Machine-learning estimates, not calculations

compound, symmetry, case, method, result
zinc-blende GaSb, -, mobile interstitial Co [0], ML-predicted r2SCAN, migration barrier 0.28 eV
SiO2, P3221, "N migration by the interstitial mechanism, α-quartz, charge +1", ML-estimated r2SCAN, energy barrier for diffusion (excluding formation) 1.45 eV
4H-SiC, -, Fe_Si with a neighbouring V_Si in the -1 charge state, ML-predicted HSE06, migration barrier 3.86 eV
SiGe, F-43m, "Zr migration by the interstitial mechanism, ordered zinc-blende, charge +4", ML-estimated r2SCAN, rate-limiting migration barrier 1.81 eV
In2O3, -, "0 state of the Pt interstitial, bixbyite", ML-estimated r2SCAN, activation energy for migration 1.35 eV
diamond, -, Ga on interstitial sites [0], ML-r2SCAN, migration barrier 3.15 eV
ZrO2, -, "Pd(i) in charge state +1, tetragonal", ML-predicted r2SCAN, migration energy 1.81 eV
ZnTe, F-43m, "Cr_int with charge 0, zinc-blende", estimated r2SCAN, migration barrier 0.57 eV
β-Si3N4, -, Pd(i) [+2], ML-predicted r2SCAN, migration enthalpy 0.39 eV
GeO2, "P42/mnm, tetragonal", "vanadium diffusing interstitially, rutile, q=+5", estimated r²SCAN, migration barrier 0.94 eV
CdTe (cadmium telluride), -, "diffusion of interstitial vanadium, singly positive", ML-predicted DFT-HSE06, migration barrier 0.74 eV
ZnSe, -, "Bi_i with charge +1, zinc-blende", ML-predicted r2SCAN, rate-limiting migration barrier 0.83 eV
garnet Y3Al5O12, -, 0 state of Te substituting O and migrating via a O vacancy, ML-estimated r2SCAN, migration barrier 4.04 eV
Ge, Fd-3m, "mobile interstitial Si carrying total charge -2, diamond-cubic", ML-estimated r2SCAN, rate-limiting migration barrier 0.75 eV
HfO2, P21/c, "Au_i in the +2 charge state, monoclinic", ML-HSE06, activation energy for migration 3.37 eV
HfZrO4, Pc, "Ta migration by the interstitial mechanism, ordered ferroelectric, charge +2", ML-predicted r2SCAN, migration barrier 2.35 eV
Sc2O3, -, "substitutional Na on the Sc sublattice diffusing with a Sc vacancy, q = -5, bixbyite", surrogate r2SCAN, hopping barrier for long-range diffusion 2.35 eV
rutile SnO2, -, N in interstitial configuration carrying total charge +2, surrogate r2SCAN, hopping barrier for long-range diffusion 1.07 eV
CoSi2, -, "Be on Co moving with a neighbouring V_Co, fluorite-type", ML-estimated r2SCAN, energy barrier for diffusion (excluding formation) 2.57 eV
Si2N2O, -, "vacancy-assisted S on N sites (with V_N) with charge 0, orthorhombic", estimated HSE06, migration enthalpy 4.99 eV
AlAs, F-43m, "Ta migration by the interstitial mechanism, zinc-blende, charge +3", ML-r2SCAN, migration barrier 1.7 eV
ZrSiO4, -, "Sn atom at an interstitial site carrying total charge +4, zircon-type", estimated r2SCAN, migration barrier 1.22 eV
hexagonal La2O3, -, interstitial P carrying total charge +1, ML-estimated HSE06, hopping barrier for long-range diffusion 1.17 eV
Si, Fd-3m, "0 state of the Ti_Si–V_Si complex, diamond-cubic", ML-r2SCAN, energy barrier for diffusion (excluding formation) 1.88 eV
MoS2, -, "H atom at an interstitial site in charge state +1, bulk 2H", estimated HSE06, rate-limiting migration barrier 0.87 eV
Ga2O3, C2/m, "interstitial Au atoms [+3], β-phase", surrogate r2SCAN, kinetic barrier to long-range diffusion 1.07 eV
θ-Al2O3, -, Si in interstitial configuration carrying total charge +2, ML-predicted r2SCAN, kinetic barrier to long-range diffusion 0.95 eV
YOF, R-3m, "Nb migration by the vacancy mechanism, rhombohedral, on Y's site, paired with a vacancy of Y, charge -1", ML-predicted r2SCAN, hopping barrier for long-range diffusion 3.43 eV
GaN, P63mc, "potassium hopping via vacancies, wurtzite, on Ga's site, paired with a vacancy of Ga, charge -5", ML-estimated HSE06, rate-limiting migration barrier 2.48 eV
BAs, -, "C interstitial, q = -1, zinc-blende", ML-predicted HSE06, activation energy for migration 1.26 eV
Ni, Fm-3m, "Ni-site Sr with an adjacent Ni vacancy, fcc", estimated r2SCAN, migration energy 1.67 eV
CaF2, Fm-3m, "Sn_int carrying total charge +4, fluorite-type", surrogate r2SCAN, migration barrier 2.67 eV